About these data: all values are estimated by a machine-learned model of the named method and are neither calculated nor measured. Some random noise has been added.

In the case of an extra Zr atom between lattice sites at the Si(111) face beneath a layer of Lu3Si5 (remark: an idealized interface), the segregation energy (final minus initial energy as the dopant leaves the semiconductor interior for the best interface site) from surrogate r2SCAN is -0.9 eV.
The surrogate r2SCAN result for the minimum segregation energy (interface minus semiconductor interior, at the most favourable site) of one C atom in place of a host Ge atom at an interface site in the TaSi2/Ge(110) stack (remark: an idealized interface) is -0.67 eV.
Within surrogate r2SCAN, the segregation energy (dopant energy at the best interface site minus that inside the semiconductor) for one Mn atom in an interstitial position placed at the V3Ge-on-Si(001) interface (remark: an idealized interface) comes to -2.68 eV.
The dopant segregation energy obtained with surrogate r2SCAN for the Be-on-Si substitution at the boundary between Si(111) and a film of Ti3Ga (remark: an idealized interface) is -1.40 eV.
With exchange and correlation described by surrogate r2SCAN, the bulk-to-interface segregation energy for an interstitial Sc atom at the boundary between Ge(001) and a film of Re (remark: an idealized interface) is about -3.33 eV.
Here the interface segregation energy (lowest-energy interface site minus semiconductor bulk site) for the Y3Si5/SiGe(001) heterointerface hosting one Ni atom in an interstitial position (remark: an idealized interface) is given by surrogate r2SCAN as about -0.7 eV.
